Estimates for ideal, clean interfaces

Calculations on a film of Cu(111) on ScB2(10−11) with ML-estimated r2SCAN+rVV10 (remark: this method has passed no lab check, and failed one on pairs that react) yield a work of separation (WoS) of 3.08 J m⁻².
Calculations on hexagonal LiO(0001) covered by trigonal Rb2PtC2(10-10) with ML-estimated r2SCAN+rVV10 yield a work of interfacial separation of 1.15 J m⁻².
Calculations on P-31m Ta2N(10-10) on F-43m AlP(110) with ML-estimated r2SCAN+rVV10 (remark: this method failed a lab check: work of separation) yield a work of interfacial separation of 2.39 J m⁻².
Calculations on trigonal SiTe2(0001) covered by NaCl-type LaBi(100) with ML-estimated r2SCAN+rVV10 yield a work of interfacial separation of 0.88 J m⁻².
With ML-estimated r2SCAN+rVV10, we obtain for hexagonal Ru(10-10) covered by fcc Au(100) a work of interfacial separation of 3.33 J m⁻².
With ML-estimated r2SCAN+rVV10, we obtain for Fm-3m Au(111) on P-31m CdAs2O6(10-11) (remark: this method failed a lab check: work of separation) a work of interfacial separation of 0.57 J m⁻².
Calculations on orthorhombic Ag2O3(110) covered by hexagonal Co(0001) with ML-estimated r2SCAN+rVV10 (remark: this method failed a lab check: work of separation) yield a work of interfacial separation of 4.62 J m⁻².
Calculations on tetragonal WSi2(001) covered by tetragonal Ti5Se4(100) with ML-estimated r2SCAN+rVV10 yield a work of interfacial separation of 1.16 J m⁻².